Formula & Space group & System & Functional & Remark & Result \\
\hline
(211)-oriented cubic Ta$_{2}$MgRe surface & Fm$\bar{3}$m & - & ML-r2SCAN & - & γ$_{surf}$ 2.04 J m⁻² \\
melt-quenched amorphous P$_{0.6}$B$_{0.24}$Si$_{0.16}$O$_{2.18}$ & - & - & ML-r²SCAN+rVV10 & a learned potential made the glass & material density 2.39 g/cc \\
CoGa3Zn4 & P4/mmm & - & ML-r2SCAN & - & elastic shear modulus 32.1 GPa \\
amorphous Ge$_{0.61}$Al$_{0.24}$P$_{0.15}$O$_{1.96}$ & - & - & ML-r2SCAN & a learned potential made the glass & DC dielectric constant 5.85 \\
monoclinic U$_{7}$Nb$_{7}$InC$_{16}$ & C2/m & - & ML-r²SCAN, quasi-harmonic to first order & - & mean linear thermal expansion coefficient at 300 K from r2SCAN 6.7 ppm/°C \\
rhombohedral Be$_{8}$Al$_{8}$RuC$_{7}$N$_{24}$ & R$\bar{3}$ & - & ML-r2SCAN & - & compression modulus 212 GPa \\
AgCrWO6 & Pna21 & - & ML-r2SCAN & - & effective hole mass 4.0 mₑ \\
tetragonal AlFe$_{3}$C$_{8}$O$_{22}$ & I$\bar{4}$ & - & ML-r2SCAN & - & static k value 7.4 \\
(11$\bar{2}$0)-oriented hexagonal Ti$_{2}$MoC$_{3}$ surface & P$\bar{6}$2c & - & ML-PBEsol & - & γ$_{surf}$ 3.13 J m⁻² \\
(131)-oriented orthorhombic ScOsSi$_{3}$ surface & Cmmm & - & ML-r2SCAN & - & work function φ 4.43 eV \\
rhombohedral La$_{8}$As$_{4}$PSe$_{3}$ & R$\bar{3}$m & - & ML-r²SCAN+rVV10 & - & estimated E$_{gap}$ 0.00 eV \\
melt-quenched amorphous Si$_{0.48}$As$_{0.16}$Se$_{0.36}$ & - & - & ML-r2SCAN & a learned potential made the glass & DC dielectric constant 9.2 \\
a-Fe$_{0.71}$Zr$_{0.1}$B$_{0.19}$ & - & - & ML-r2SCAN & a learned potential made the glass & material density 7.24 g/cc \\
melt-quenched amorphous ZrBSiO$_{x}$N$_{y}$ (Zr:B:Si = 53:25:22, O:N = 95:5) & - & - & ML-r²SCAN+rVV10 & a learned potential made the glass & ΔE$_{form}$ -3.11 eV/atom \\
MnH2NPO6 & C2/m & - & ML-r²SCAN+U & - & effective hole mass 9.7 mₑ \\
monoclinic CuGaTeS & Cc & C dopant on a S site & ML-DD-RSH-CAM & further charges may be stable & acceptor level (0/-) above E$_{v}$ 0.42 eV \\
cubic potassium bismuth sulfide & Fd$\bar{3}$m & - & ML-r²SCAN+rVV10 & - & formation energy per atom -0.93 eV/atom \\
film of Mo(110) on ThO$_{2}$(111) & - & - & ML-r²SCAN+rVV10 with HSE06 band edges & - & E$_{c}$ − E$_{F}$ at the interface 1.90 eV \\
orthorhombic VNiP$_{2}$ & Pnma & - & ML-r2SCAN & - & ω$_{p}$ 2.62 eV \\
Ni2Ga3 on α-Ga2O3(0001) & - & - & ML-r²SCAN with HSE06 band edges & this method failed a lab check & E$_{c}$ − E$_{F}$ at the interface 1.10 eV \\
(1$\bar{2}$0)-oriented triclinic Gd$_{4}$NiHf$_{2}$O$_{12}$ surface & P$\bar{1}$ & - & ML-r2SCAN & - & γ$_{surf}$ 1.23 J m⁻² \\
AgNi2RuO6 & R3 & - & ML-r²SCAN+U & - & formation energy per atom -0.92 eV/atom \\
rhombohedral yttrium indium oxide & R3c & - & ML-HSE06 & - & ε$_{∞}$ 3.87 \\
orthorhombic Ba$_{2}$Al$_{3}$BO$_{8}$ & Pna2$_{1}$ & - & ML-HSE06 & - & estimated E$_{gap}$ 6.00 eV \\